According to ML-r2SCAN, K5GdW4O16 (No. 88) (at 300 kelvin) has a lattice thermal conductivity without isotope scattering of 0.82 W/mK.
At the ML-r2SCAN level, Ca3Ga2Si3O12 (No. 2) (at 300 kelvin) shows a lattice thermal conductivity without isotope scattering of 5.4 W/mK.
According to ML-r2SCAN+rVV10, CdMgSe2 (P-4m2) (at 300 K) has a lattice thermal conductivity without isotope scattering of 7.2 W/mK.
According to ML-r2SCAN+rVV10, Cu2CdGeSe4 (I-42m) has an average lattice thermal conductivity κ_L at 300 K without isotope scattering (Boltzmann transport equation, r2SCAN) of 4.0 W/mK.
At the ML-r2SCAN level, SrNi3O4 (Cmmm) (at 300 K) shows a lattice thermal conductivity without isotope scattering of 7.5 W/mK.
At the ML-r2SCAN level, Rb9In4As7 (P-1) (temperature: 300) shows an average lattice thermal conductivity κ_L at 300 K without isotope scattering (Boltzmann transport equation, r2SCAN) of 0.33 W/mK.
At the ML-r2SCAN+rVV10 level, LiSrLaAs2 (No. 186) (at 300 kelvin) shows a lattice thermal conductivity without isotope scattering of 3.9 W/mK.
According to ML-r2SCAN, MgBeAsN3 (No. 4) (temperature: 300) has an average lattice thermal conductivity κ_L at 300 K without isotope scattering (Boltzmann transport equation, r2SCAN) of 42 W/mK.
At the ML-r2SCAN level, BaMnO3 (P63cm) (at 300 K) shows a lattice thermal conductivity without isotope scattering of 11.1 W/mK.
According to ML-r2SCAN+rVV10, SrZnMgSbAs (No. 36) (at 300 kelvin) has a lattice thermal conductivity without isotope scattering of 2.18 W/mK.
At the ML-r2SCAN level, BaPt2O5 (No. 15) shows an average lattice thermal conductivity κ_L at 300 K without isotope scattering (Boltzmann transport equation, r2SCAN) of 10.0 W/mK.
At the ML-r2SCAN level, BiSc7Se12 (No. 12) (temperature: 300) shows an average lattice thermal conductivity κ_L at 300 K without isotope scattering (Boltzmann transport equation, r2SCAN) of 1.98 W/mK.
At the ML-r2SCAN level, CaV2S2O4 (No. 2) (at 300 kelvin) shows a lattice thermal conductivity without isotope scattering of 3.15 W/mK.
According to ML-r2SCAN, Be3GeAs2Se2 (No. 2) (temperature: 300) has an average lattice thermal conductivity κ_L at 300 K without isotope scattering (Boltzmann transport equation, r2SCAN) of 46 W/mK.
At the ML-r2SCAN level, SnGeSi2 (No. 122) (at 300 kelvin) shows a lattice thermal conductivity without isotope scattering of 70 W/mK.
According to ML-r2SCAN, Ru3Al2Si3 (No. 114) (temperature: 300) has an average lattice thermal conductivity κ_L at 300 K without isotope scattering (Boltzmann transport equation, r2SCAN) of 4.8 W/mK.